Output of a DFT surrogate for known or invented materials (not calculations).

Q: What does an ML model of the study of a defect (r²SCAN, against HSE06's band edges) give for Hg<sub>Ga</sub> in ordered Ga<sub>0.75</sub>In<sub>0.25</sub>P (I-42m) (remark: further charges may be stable)?
A: The defect's formation energy in mid-gap, under the growth that favours it is 0.44 eV.